NbTi$_4$ (space group C2/m) by ML-r²SCAN → universal anisotropy index A^U 0.78